Ta2OBr8 (P-3)
functional: ML-r2SCAN+rVV10
electron DOS effective mass: 7.5 mₑ